Values estimated by a neural network for materials that may not exist (not simulated directly)

Sr(OH)₂ (No. 62) was studied in ML-r²SCAN, where its electron band mass equals 0.5 m₀.